Learned estimates of DFT results for known or invented materials (not simulated directly):

[ML-r2SCAN+U] Ba3FeNbO7 (barium iron niobium oxide) (I4mm): estimated dE_g^dir/d ln V = 3.17 eV
[ML-r²SCAN] La4Cu6ZnS10 (P21): estimated dE_g^dir/d ln V = -0.19 eV
[ML-r²SCAN] Sr2ScS3F (P4/nmm): estimated dE_g^dir/d ln V = 1.25 eV
[ML-r2SCAN+U] LiFeF4 (lithium iron fluoride) (P4/mbm): estimated dE_g^dir/d ln V = 0.75 eV
[ML-r2SCAN+U] CoCO3 (cobaltous carbonate) (Fmm2): estimated dE_g^dir/d ln V = 1.34 eV
[ML-r2SCAN+rVV10] CuVP2Te6 (P1): estimated dE_g^dir/d ln V = 1.18 eV
[ML-r2SCAN+U] Sr2MnWO6 (strontium manganese tungsten oxide) (Fm-3m): estimated dE_g^dir/d ln V = 7.24 eV
[ML-r2SCAN+rVV10] C24H26N4Li2O16 (P-1): estimated dE_g^dir/d ln V = 0.86 eV
[ML-r²SCAN] CaY2O4 (calcium yttrium oxide) (Cmcm): estimated dE_g^dir/d ln V = 2.04 eV
[ML-r2SCAN+rVV10] TlCaPS4 (Pna2_1): estimated dE_g^dir/d ln V = 3.18 eV
[ML-r2SCAN+U] NaNi2InCl8 (Cmmm): estimated dE_g^dir/d ln V = 0.37 eV
[ML-r2SCAN+U] BiNi2YO6 (bismuth nickel yttrium oxide) (R3): estimated dE_g^dir/d ln V = -0.43 eV
[ML-r²SCAN] NaSiBO4 (P4/mmm): estimated dE_g^dir/d ln V = -7.91 eV
[ML-r²SCAN] RaGa2O4 (P63): estimated dE_g^dir/d ln V = -2.40 eV
[ML-r2SCAN+U] tavorite lithium cobalt fluorosulfate: estimated dE_g^dir/d ln V = 0.51 eV
[ML-r2SCAN+rVV10] K8SnP4 (potassium tin phosphide) (Fd-3m): estimated dE_g^dir/d ln V = -1.78 eV
[ML-r²SCAN] C12H18O5 (P-1): estimated dE_g^dir/d ln V = 0.77 eV
[ML-r²SCAN] YAg2O4 (yttrium silver oxide) (I4_1/a): estimated dE_g^dir/d ln V = 0.03 eV
[ML-r2SCAN+rVV10] Bi2SeS2 (Immm): estimated dE_g^dir/d ln V = 3.43 eV
[ML-r²SCAN] Hf2Pt2InSb (hafnium platinum indium antimonide) (I-42d): estimated dE_g^dir/d ln V = -1.58 eV
[ML-r2SCAN+U] VSe2O6 (P4cc): estimated dE_g^dir/d ln V = 1.25 eV
[ML-r2SCAN+U] In15O16 (indium oxide) (P1): estimated dE_g^dir/d ln V = -0.17 eV
[ML-r²SCAN] YGaSbAsO8 (P3_121): estimated dE_g^dir/d ln V = -8.18 eV
[ML-r2SCAN+U] GeSeO4 (Pnma): estimated dE_g^dir/d ln V = -4.09 eV
[ML-r²SCAN] Mg2(PO4)(OH) (magnesium phosphate hydroxide) (P-1): estimated dE_g^dir/d ln V = -5.68 eV
[ML-r²SCAN] Gd2Cr2IrPbO10 (Pnc2): estimated dE_g^dir/d ln V = 1.27 eV
[ML-r²SCAN] BaSe2 (barium diselenide) (Pa-3): estimated dE_g^dir/d ln V = 0.24 eV
[ML-r²SCAN] ZnIn2SrF6 (zinc indium strontium fluoride) (R-3): estimated dE_g^dir/d ln V = 1.75 eV
[ML-r2SCAN+rVV10] BaZn2GeTeSe3 (P1): estimated dE_g^dir/d ln V = 1.72 eV
[ML-r2SCAN+U] LuNiMo3O13 (lutetium nickel molybdenum oxide) (P-1): estimated dE_g^dir/d ln V = 0.27 eV
[ML-r²SCAN] Cs2RbNi(CAs)6 (P2_1/c): estimated dE_g^dir/d ln V = 0.47 eV